All results below come from a machine-learned surrogate that estimates what the named method would give; none is a calculation or measurement. Some random noise has been added.

Method: ML-HSE06; property: capture energy (drop in energy on adding one neutral interstitial to the neutral cluster); structure: the defect in diamond cubic Si made by adding an extra manganese atom between lattice sites to the vacancy-dopant cluster Zn4V; value: 2.0 eV.
ML-HSE06 incremental binding energy (separate cluster and interstitial minus the combined complex, all neutral) for interstitial fluorine added to the vacancy-dopant cluster Al4V in germanium: about 3.02 eV.
Evaluating the attachment energy (one extra neutral interstitial joining a neutral cluster, positive if bound) for hydrogen at an interstitial site attached to the Te4V complex in diamond cubic Si (Fd-3m) with ML-HSE06 gives about 1.0 eV.
If ML-HSE06 is used for the cobalt–gold complex (Co_i–Au_Si) in Si (silicon), the resulting E_b (> 0 is attractive) for neutral defects is 1.4 eV.
Based on ML-HSE06, the binding energy Eb (neutral pair from neutral constituents, > 0 is attractive) for a boron atom occupying a germanium lattice site neighboring a fluorine atom occupying a germanium lattice site (B_Ge–F_Ge) in zinc blende SiGe (ordered mixed crystal) is estimated at 0.77 eV.
The table lists the ML-HSE06 interstitial detachment energy (cost of moving the added interstitial far from the cluster, all species neutral) for the complex formed when one sodium atom in an interstitial position joins a dopant-vacancy complex of composition InV in Si as 1.7 eV.
When the complex formed when an extra oxygen atom between lattice sites joins the vacancy-dopant cluster Al2V in α-germanium is treated with ML-HSE06, the interstitial detachment energy (cost of moving the added interstitial far from the cluster, all species neutral) is about 3.5 eV.
In ML-HSE06, the incremental interstitial binding energy associated with an extra fluorine atom between lattice sites bound to a dopant-vacancy complex of composition CV in diamond-cubic Ge (Fd-3m) (remark: all defects neutral) is 2.0 eV.
In the ML-HSE06 description of an extra scandium atom between lattice sites trapped by the TeV complex in diamond cubic Si (Fd-3m), the interstitial detachment energy (cost of moving the added interstitial far from the cluster, all species neutral) is 3.1 eV.
Within ML-HSE06, the Eb (isolated defects minus complex) for neutral pair from neutral constituents for Se on Ge's site next to W on Ge's site in diamond-cubic Ge (Fd-3m) comes to 1.6 eV.
What does ML-HSE06 give for the pair binding energy (positive means attraction) for neutral defects of a nearest-neighbor Br_{Ge}–P_{Si} pair in zinc-blende GeSi (an ordered alloy)? 1.90 eV.
The ML-HSE06 prediction for the sequential binding energy (energy with which the preformed neutral cluster holds one further neutral interstitial) of the complex formed when one hydrogen atom in an interstitial position joins a dopant-vacancy complex of composition AlV in Si-I is about 2.05 eV.
We report the ML-HSE06 binding energy (positive if they attract) (between neutral defects) for a pair made of an In-for-Si substitution and a F-for-Ge substitution in zinc-blende Si0.5Ge0.5 (atomically ordered alloy) as 2.5 eV.
Note that the ML-HSE06 complex binding energy for neutral pair from neutral constituents (energy cost of separating the pair) for the W_{Si}–Zr_{i} complex in zinc-blende Si0.5Ge0.5 (F-43m, #216, ordered mixed crystal) is 2.3 eV.
In the case of titanium at an interstitial site bound to a vacancy whose nearest neighbours include four Bi in diamond-cubic Ge (Fd-3m) (remark: all defects neutral), the stepwise interstitial binding energy from ML-HSE06 is 1.03 eV.
